Read every value below as a machine-learned estimate of what the stated method would give, not as a calculation or measurement. Some random noise has been added.

The ML-predicted r2SCAN result for the interface segregation energy (lowest-energy interface site minus semiconductor bulk site) of Se occupying one Si site at the TaC (rock salt)/Si(110) interface (remark: an idealized interface) is -2.1 eV.
For the Co interstitial at the interface between La2Ni3 and Ge(110) (remark: an idealized interface), we find the ML-predicted r2SCAN energy of segregation (dopant at the optimal interface site minus dopant in the semiconductor) to be -2.2 eV.
Based on ML-predicted r2SCAN+rVV10, the work of separation for the Bi(0001)/MnP-type NiSi(011) boundary decorated with 2.43 ML of O (remark: this method has passed no lab check, and failed one on pairs that react) is estimated at 0.4 J/m².
For a substitutional Sb atom at the interface of Nb3Ga2 (relaxed from COD 1523839) on SiGe(110) (remark: an idealized interface), the segregation energy (negative when the best interface site is more stable than a site inside the semiconductor) at the ML-predicted r2SCAN level of theory is -1.55 eV.
Entry for Al occupying one Si site at the interface that Si(001) forms with RhGe (remark: an idealized interface): ML-predicted r2SCAN segregation energy (dopant energy at the best interface site minus that inside the semiconductor) = -1.6 eV.
